{"formula": "Cu2P3O10", "sg": "P-1", "xc": "ML-r2SCAN+U", "splitting between the lowest CB and the next like-spin CB [eV]": 0.05}
{"formula": "cubic InNiBi", "sg": "F-43m, cubic", "xc": "ML-DFT (r2SCAN)", "vibrational contribution to the free energy at 200 K [meV per atom]": -14.6}